# A fitted model's guesses (not first-principles results)

ML-r2SCAN meta-GGA gives the (10-10) surface of Sc2CoB4S (P-6m2) a surface energy of 1.82 J/m². ML-r2SCAN meta-GGA gives a dilute Te solute in Mn (Pm-3n) a heat of solution from its element of 0.36 eV.